Machine-learning estimates, not calculations

estimated r2SCAN+rVV10 predicts that the MoP2 (010)/LuVO4 (110) interface (remark: this method failed a lab check: work of separation) has a work of separation of 0.6 J/m².

estimated r2SCAN+rVV10 gives the NiGe (011)/SrCl2 (111) interface (remark: this method failed a lab check: work of separation) a work of separation of 0.26 J/m².